Estimates from a network trained on simulations for known or invented materials.

ML-r2SCAN run on Ta2Ti15NbC15 (P-6, hexagonal) finished: plasma energy ħω_p = 2.65 eV
ML-r2SCAN run on Sr2LaIn3 (Cmmm, orthorhombic) finished: plasma energy ħω_p = 3.55 eV
ML-r2SCAN run on Y9Be4Cu4Ir6 (P1, triclinic) finished: plasma energy ħω_p = 2.30 eV
ML-r2SCAN run on SrLaNi2 (Amm2, orthorhombic) finished: plasma energy ħω_p = 3.18 eV
ML-r2SCAN run on TaNb5Pt2 (P-4m2, tetragonal) finished: plasma energy ħω_p = 2.82 eV
ML-r2SCAN run on Sr2Zn3Si (P6/mmm) finished: plasma energy ħω_p = 3.76 eV
ML-r2SCAN run on Sr4IrSn8 (Pmm2, orthorhombic) finished: plasma energy ħω_p = 3.50 eV
ML-r2SCAN run on YCo2Ge2 (I4/mmm, tetragonal) finished: plasma energy ħω_p = 3.53 eV
ML-r2SCAN run on InAg10Pt3Au2 (Amm2, orthorhombic) finished: plasma energy ħω_p = 5.87 eV
ML-r2SCAN run on AlV6Ga2SbAu5 (P4mm, tetragonal) finished: plasma energy ħω_p = 2.89 eV
ML-r2SCAN run on Sm3ThSiPb (Cmcm, orthorhombic) finished: plasma energy ħω_p = 2.25 eV
ML-r2SCAN run on Ni5Rh3 (Cmmm) finished: plasma energy ħω_p = 5.87 eV
ML-r2SCAN run on PdAg2Au2 (C2/m, monoclinic) finished: plasma energy ħω_p = 6.77 eV
ML-r2SCAN run on Zr12Nb6C3S7 (Fmm2) finished: plasma energy ħω_p = 2.73 eV
ML-r2SCAN run on Ca2WB10 (Pbam, orthorhombic) finished: plasma energy ħω_p = 1.52 eV
ML-r2SCAN run on MgPt2Al6 (C2/m) finished: plasma energy ħω_p = 5.02 eV
ML-r2SCAN run on SrMg4Pt (Pmma) finished: plasma energy ħω_p = 4.30 eV
ML-r2SCAN run on Sc3PN (Cmcm, orthorhombic) finished: plasma energy ħω_p = 2.70 eV
ML-r²SCAN+rVV10 run on Sr10Ca20Sc12O9 (P4mm, tetragonal) finished: plasma energy ħω_p = 1.62 eV
ML-r2SCAN run on Mg4MnNi3Sn16 (R-3m, rhombohedral) finished: plasma energy ħω_p = 3.76 eV
ML-r2SCAN run on Ba25Y15S24O16 (P6_3/mmc, hexagonal) finished: plasma energy ħω_p = 1.41 eV
ML-r2SCAN run on TiCoPt2 (I4/mmm) finished: plasma energy ħω_p = 4.21 eV
ML-r2SCAN run on HfPt2As (Fm-3m, cubic) finished: plasma energy ħω_p = 5.15 eV
ML-r2SCAN run on Ca6CoRuZn2 (I4/mmm, tetragonal) finished: plasma energy ħω_p = 2.50 eV